Formula & Symmetry & Theory & Effective mass of electrons [m_e] \\
\hline
rhombohedral IPO$_3$ & R-3 & ML-HSE06 with spin-orbit coupling where it matters, over all directions & 1.3 \\
orthorhombic KNaRuTe$_2$ & Cmc2$_1$ & ML-r²SCAN+rVV10 & 0.9 \\
rhombohedral Cs$_2$WCl$_4$F$_2$ & R3 & ML-r²SCAN+U+rVV10 & 25 \\
monoclinic Ra$_3$MoO$_6$ & P2$_1$/m & ML-r²SCAN & 1.3 \\
NbPa2O6 & P42/mnm & ML-r²SCAN+U & 5 \\
trigonal CsAgRhF$_6$ & P312 & ML-r²SCAN & 21 \\
trigonal K$_2$GdYO$_4$ & P-3m1 & ML-r²SCAN & 0.9 \\
tetragonal ordered Hg$_{0.5}$Zn$_{0.5}$S & I-42d & ML-r²SCAN+rVV10 & 0.12 \\